Note: every value here is a machine-learned estimate of the named method's result; none was calculated or measured. Some random noise has been added.

The estimated HSE06 hybrid DFT functional places the sequential binding energy (energy with which the preformed neutral cluster holds one further neutral interstitial) for the W_i defect added to a vacant site bordered by one Sn in substitutional positions in germanium at 2.8 eV.
For Zn_Ge–Se_Si in zinc-blende Si₀.₅Ge₀.₅ (an ordered alloy), the estimated HSE06 hybrid DFT complex binding energy (neutral pair from neutral constituents, positive if bound) is 2.51 eV.
Entry for an Ag_i-Sb_Ge pair in zinc blende SiGe (#216, ordered arrangement of the alloy atoms): estimated HSE06 hybrid DFT pairing energy (> 0 is attractive) for neutral pair from neutral constituents = -0.05 eV.
In the estimated HSE06 hybrid DFT description of a vacant site bordered by four Se in substitutional positions in diamond-cubic Ge (#227) after capturing the Cr_i defect, the neutral-interstitial binding energy is 1.61 eV.
The estimated HSE06 hybrid DFT prediction for the association energy (neutral pair from neutral constituents, energy cost of separating the pair) of the Sn_Si–Ruᵢ pair in zinc-blende Si₀.₅Ge₀.₅ (ordered mixed crystal) is 0.6 eV.
We consider a defect pair of an interstitial O atom and an interstitial Fe atom in α-Ge, for which the estimated HSE06 hybrid DFT pair binding energy (> 0 is attractive) for neutral pair from neutral constituents is about 0.35 eV.
With the estimated HSE06 hybrid DFT functional, the binding energy of the added interstitial for interstitial hydrogen attached to a vacancy with one N on neighbouring lattice sites in Ge (remark: all defects neutral) works out to 2.15 eV.
The pair binding energy (positive = bound) for neutral defects for H on Si's site next to interstitial S in zinc-blende SiGe (F-43m, an ordered alloy), according to estimated HSE06 hybrid DFT, is about 3.0 eV.
Next is the Mg_Si–Mn_i complex in diamond cubic Si (Fd-3m), where estimated HSE06 hybrid DFT puts the association energy for neutral pair from neutral constituents (energy cost of separating the pair) at about 2.17 eV.
The short answer is that the estimated HSE06 hybrid DFT binding energy (positive if they attract) (between neutral defects) for the Nb_i–V_Si center in zinc blende Si0.5Ge0.5 (atomically ordered alloy) is about 2.3 eV.
Our estimated HSE06 hybrid DFT estimate of the pairing energy for neutral pair from neutral constituents (energy released on pairing) for O on Si's site next to interstitial Pt in zinc-blende SiGe (F-43m, an ordered alloy) is 1.8 eV.
Evaluating the incremental interstitial binding energy for diamond-cubic Ge (Fd-3m) containing an extra gold atom between lattice sites attached to a cluster of four Sn substituted next to a vacancy (remark: all defects neutral) with estimated HSE06 hybrid DFT gives 3.0 eV.
